Approximate values: calculated results with some random noise added.

Here the complex binding energy (neutral defects, positive means attraction) for the (Te_As + Si_Ga) complex in CuAu-type In0.5Ga0.5As (an ordered alloy) is given by approximate hybrid DFT (HSE06) as about 0.1 eV.
Turning to Br-doped Co at 550 K, the approximate DFT (r2SCAN) GB segregation energy at the energetically preferred site amounts to -1.77 eV.
Estimated CBO (CdO relative to PrNbO4) for the rock-salt CdO (100)/fergusonite PrNbO4 (110) heterojunction (remark: 4f levels left out) (approximate r²SCAN+rVV10 with HSE06 band edges): about -3.65 eV.
Entry for the (F_i + Nb_Hf) complex in baddeleyite-type HfO2 (remark: Nb_Hf–F_i can rearrange into a lower defect; the host may rearrange around F_i(0); F_i can rearrange into a lower defect): approximate hybrid DFT (HSE06) complex binding energy (neutral defects, positive means attraction) = about 2.75 eV.
The approximate r²SCAN (Ansatz, on a learned potential's structure, grain ang: 14, mesh ang: 32, relaxed ang: 10) prediction for the average segregation energy per defect of a 2-fold supercell of the Σ5(210) molybdenum grain boundary with oxygen in interstice 1, sulfur in interstice 2 and the host atom at the spacious site removed is -2.1 eV.
Note on the (H_i + S_N) complex in GaN: complex binding energy (neutral defects, positive means attraction) with approximate hybrid DFT (HSE06) is about 1.27 eV.
